Machine-learning estimates, not calculations

When interstitially diffusing Cu in the +2 charge state in α-quartz SiO2 is calculated with ML-estimated HSE06, the migration barrier is 0.1 eV. When Cd_Al–V_Al pair with charge -4 in wurtzite AlN is calculated with estimated HSE06, the long-range migration barrier is 2.41 eV. We ran estimated r2SCAN on tungsten migration by the interstitial mechanism in C (space group Fd-3m) (diamond-cubic, charge +2) and found that its diffusion barrier is 3.76 eV. We ran ML-HSE06 on interstitial I in charge state +1 in WS2 (bulk 2H) and found that its migration energy is 0.99 eV. We ran ML-predicted r2SCAN on diffusing As interstitials in the -1 charge state in SnO2 (space group P42/mnm) (rutile) and found that its kinetic barrier to long-range diffusion is 0.77 eV. When Sb in interstitial configuration with charge +5 in GeO2 (rutile) is calculated with ML-estimated r2SCAN, the migration barrier is 1.98 eV. We ran surrogate HSE06 on Hf_i carrying total charge +4 in ZrO2 (tetragonal) and found that its migration barrier is 2.73 eV. When interstitial B atoms carrying total charge +1 in MgO (rock-salt) is calculated with estimated HSE06, the migration enthalpy is 2.15 eV. When the Fe_Si-V_Si pair in TiSi2 (space group Fddd) (C54) is calculated with surrogate r2SCAN, the rate-limiting migration barrier is 1.39 eV. We ran ML-predicted r2SCAN on F_Ag with a neighbouring V_Ag in fcc Ag and found that its migration barrier is 0.47 eV. When interstitially diffusing As [-1] in CaF2 (fluorite-type) is calculated with ML-predicted r2SCAN, the activation energy for migration is 0.72 eV. We ran ML-estimated HSE06 on Ga(i)^+3 in rhombohedral LaAlO3 and found that its migration barrier is 0.88 eV.